Al3Mn gate on a-Al2O3; ML-r2SCAN (remark: a learned potential made the glass); unrelaxed Wad: 1.34 J/m^2